Ag$_{14}$Ba$_{38}$Mg$_3$Sr$_8$ in C2/m; ML-r²SCAN; bulk elastic modulus 13 GPa
junction between GaAs$_{1-x}$Sb$_x$ (x = 0.1875) and InAs, coherently strained to (001)-oriented InP; ML-HSE06 + SOC (remark: this method failed a lab check); valence-band offset (GaAs$_{0.8125}$Sb$_{0.1875}$ minus InAs) 0.1 eV